Estimates, from a fitted model

# ML-estimated a lattice parameter [nm]; ML-estimated Debye temperature θ_D [K]; ML-estimated room-temperature thermal conductivity [W m⁻¹ K⁻¹]; ML-estimated melting temperature [kelvin]; ML-estimated bulk modulus [GPa]
CoHo3InS7 (space group P63, hexagonal), 0.979 270 1.17 1580 69
La3Nb2P6 (space group I4/mmm), 0.4676 320 5.4 1888 100
HoO7Ta2Zn (space group Fd-3m, cubic), 0.866 400 1.30 1826 160
SrZn (space group Pm-3m, cubic), 0.4107 210 31.8 900 26
CaHf2O6Sr (space group I-42m, tetragonal), 0.5808 490 3.12 2738 160
Nb0.25Te2Mo0.75 (space group R3m, rhombohedral), 0.3814 190 4.19 1452 42
AsCaNi (space group I41md, tetragonal), 0.4007 310 15.1 1429 76
LaGa0.23Si1.77 (space group I41/amd, tetragonal), 0.5288 360 16.1 1669 80
Te3Ti7 (space group I-43m, cubic), 0.874 280 2.59 1760 100
Ce2O7Y2 (space group Fm-3m, cubic), 0.6263 470 6.6 2636 170
CCsO (space group R3m, rhombohedral), 0.709 170 1.41 895 26
Ge2HoNi (space group Fm-3m, cubic), 0.4388 310 17.8 1512 110
F6HfZn (space group Fm-3m, cubic), 0.766 320 3.30 1301 60
PtSb0.57Bi1.3095B0.0405 (space group Pa-3, cubic), 0.708 200 1.81 1082 120
Mg3Ni2Pd (space group Fd-3m, cubic), 0.6071 350 82 1207 100
Y0.71Ce1.29Si3N4Se3 (space group P-421m), 0.723 370 3.85 1786 80